Estimates, from a fitted model

The ML-estimated formation enthalpy of Ba4C4 is usually quoted as -0.15 eV per atom.
In Ni₀.₈₅Ta₀.₁V₁.₉Se₄, ML-estimated Debye temperature is 246 K.
The room-temperature ML-estimated Debye temperature θ_D of FeNdO₄Sr is 412 K.
Re: ML-estimated direct band gap of TmGeTe3
It's 0.77 electronvolts.
Keep in mind that the ML-estimated formation enthalpy of Nb3Fe2Br19 is -0.96 eV/atom.
Answer: the room-temperature ML-estimated maximum zone-centre phonon frequency of F₄KOP is 1091 cm⁻¹.
Near room temperature, the ML-estimated band gap of Fe0.1Ca2.9O4 [I41/amd] is 2.8 electron-volts.
Here we consider AsCe₂Cl₃, which has an ML-estimated linear thermal expansion coefficient of 16.5 ppm/K.